1. tetragonal MnLi31Te8SeF15 (#99): ML-r2SCAN meta-GGA atomization energy per atom 3.69 eV/atom
2. trigonal Au7Cd3MgCa2Li2 (#156): ML-r2SCAN meta-GGA atomization energy per atom 2.98 eV/atom